Rough figures, taken from calculations and perturbed at random

- monoclinic ZrO2 [P21/c], tantalum substitutional on zirconium adjacent to hydrogen at an interstitial site: approximate HSE06 binding energy (positive if they attract) (Fermi level at the host's own trapped hole's level) -0.29 eV
- wurtzite GaN [P63mc], phosphorus substitutional on nitrogen adjacent to fluorine at an interstitial site: approximate HSE06 (remark: F_i can rearrange into a lower defect) binding energy (positive if they attract) (Fermi level at mid-gap) -0.42 eV